Machine-learning estimates:

compound; space group; system; theory; remark; result
amorphous SiO₂/HfO₂ with a mixed-oxide dipole layer (50% La, 50% Te); -; -; ML-r2SCAN; "a learned potential made the glass; this method failed a lab check; the HfO2 is largely crystalline"; threshold shift -0.625 V
non-crystalline GaAlSe (atomic ratio Ga:Al:Se = 45:24:31); -; -; ML-r²SCAN+rVV10; a learned potential made the glass; Young's modulus 67 GPa
1L-GaSe supported on Au(111); -; -; ML-r²SCAN+rVV10 with HSE06 band edges; this method failed a lab check; electron barrier 1.03 eV
Ge₃Se₂S(304̄); P2₁, #4; from the bulk band edges; ML-r²SCAN+rVV10; -; ionization energy 5.14 eV
non-crystalline Si–Hf–O (20 at.% Si, 13.3 at.% Hf and 66.7 at.% O); -; -; ML-r²SCAN with HSE06's shift; "a learned potential made the glass; this method failed a lab check"; predicted Tauc gap 6.13 eV
tin; Fd3̄m, #227; aluminum dissolved at low concentration; ML-r2SCAN; -; heat of solution from its element 0.39 eV
GaAgGeO₄; I4̄, #82; -; ML-HSE06; -; electronic permittivity 3.06
crystalline Hf₃ScN₄ electrode on a-SiO₂; -; -; ML-r2SCAN; a learned potential made the glass; unrelaxed work of separation 0.97 J/m²
CaTa2O4; Pbcm; -; ML-r2SCAN; -; mean lattice thermal conductivity with one isotope of each element at 300 K by the Boltzmann equation in r2SCAN 24.9 W/(m K)
Fe₃Cl₈·2H₂O; P1̄, #2; -; ML-r²SCAN+U; without LO-TO splitting; top optical phonon 3669 cm-1
TiMnK₂O₄; Pc, #7; -; ML-r²SCAN+U and HSE06; -; electronic permittivity 2.90
WGe₂/4H-SiC(0001) interface; -; -; ML-r2SCAN; -; interface energy 2.04 J/m²
TbTh3Pd12; P4/mmm; -; ML-r2SCAN; -; shear modulus 61 GPa
NbMn₅C₆(111); C2/m, #12; -; ML-r2SCAN; -; work function 4.22 eV
HfNi₂Ga/ZnO(0001̄) interface; -; -; ML-r2SCAN; -; interface energy -2.37 J/m²
AgBePO₄; Amm2, #38; -; ML-r2SCAN; -; predicted band gap 2.68 eV